A fitted model's guesses for real and hypothetical materials

When AlIn4Ga3Pd8Se20 [P21/c] is calculated with ML-HSE06, the predicted E_g^SOC is 1.17 eV.

We ran ML-r²SCAN shifted to the HSE06 gap on CaBe3O4 [P-62c] and found that its birefringence Δn at long wavelengths is 0.0131.